According to ML-r2SCAN, SrHo<sub>3</sub>Mg<sub>3</sub>Ga<sub>3</sub>Br<sub>26</sub> (P2<sub>1</sub>/m) (remark: 4f levels left out) has an electronic band gap at the r2SCAN level without SOC of 3.6 eV.
At the ML-r2SCAN level, K<sub>2</sub>MgB<sub>4</sub>N<sub>4</sub>H<sub>20</sub> (I4<sub>1</sub>/a) shows a summed IR intensity ΣI_IR of 9964 km/mol.